Surrogate-model predictions

According to surrogate r2SCAN, P_int carrying total charge +1 in 3C-SiC has a migration barrier of 1.94 eV. According to ML-estimated HSE06, the first-neighbour pair formed by interstitial N and substitutional In on the Hf site in monoclinic HfO2 (remark: shallow levels aren't counted) has an energy of the -2/-4 transition above the valence band top of 3.92 eV. At the surrogate HSE06 level, a nearest-neighbor pair of interstitial hydrogen and a Be_Al substitution in θ-Al2O3 shows an association energy for Be_Al(-1) + H_i(+1) → Be_Al–H_i(0) of 1.21 eV. At the surrogate HSE06 level, a vacant gallium site paired with an interstitial vanadium atom in hexagonal gallium mononitride shows an E_bind for (Va_Ga–vanadium_i)′′ formed from Va_Ga′′′ + vanadium_i^{•} (isolated defects minus complex) of 4.18 eV.